# Approximate values from a learned model for possibly hypothetical materials (not first-principles results)

Crystal, Symmetry, Case, Theory, Formation energy of a pair of neighbouring anti-site defects [eV]
SrInBi intermetallic, "P3m1, trigonal", "Bi–In antisite pair, charge: 0", ML-r2SCAN meta-GGA, 0.5
Pt3Pb intermetallic, "Pm-3m, cubic", "Pt–Pb antisite pair, charge: 0", ML-r2SCAN meta-GGA, 1.7
SrPd7 intermetallic, "P-43m, cubic", "Sr–Pd antisite pair, charge: 0", ML-r2SCAN meta-GGA, 1.8
SrZrSi2O7, C2, "Sr and Zr on each other's sites, charge: 0", ML-r2SCAN meta-GGA, 2.5
CoZrO3 (cobalt zirconium oxide), "R-3, rhombohedral", "Co–Zr antisite pair, charge: 0", ML-r2SCAN+U, 1.2
SbSiTe4, "P3, trigonal", "Sb–Si antisite pair, charge: 0", ML-r2SCAN+rVV10, 1.0
Sr2Al5Bi9O23, Imm2, "Al and Bi on each other's sites, charge: 0", ML-r2SCAN meta-GGA, 2.1
Ba3BeSb2O9, "P63/mmc, hexagonal", "Sb–Be antisite pair, charge: 0", ML-r2SCAN meta-GGA, 2.6
ZnGa2SnP4 (zinc gallium tin phosphide), "I-42m, tetragonal", "Ga–Sn antisite pair, charge: 0", ML-r2SCAN meta-GGA, 0.3
CaPt4Sn2 intermetallic, "I4/mcm, tetragonal", "Pt–Sn antisite pair, charge: 0", ML-r2SCAN meta-GGA, 1.8
Mg2SiS4, "Pnma, orthorhombic", "Mg–Si antisite pair, charge: 0", ML-r2SCAN meta-GGA, 2.6
BaCa4O5 (barium calcium oxide), "C2/m, monoclinic", "Ba–Ca antisite pair, charge: 0", ML-r2SCAN meta-GGA, 0.2
NdAlO3 (neodymium aluminum oxide), "Pm-3m, cubic", "Al–Nd antisite pair, charge: 0", ML-r2SCAN meta-GGA, 8.0
NbCoRh intermetallic, "Pnma, orthorhombic", "Co–Nb antisite pair, charge: 0", ML-r2SCAN meta-GGA, 1.2
Ta2Mn2Al5Cu2Rh, I4/mmm, "Al and Mn on each other's sites, charge: 0", ML-r2SCAN meta-GGA, 0.6
C3Sb5As, "C2/m, monoclinic", "C–As antisite pair, charge: 0", ML-r2SCAN meta-GGA, 3.0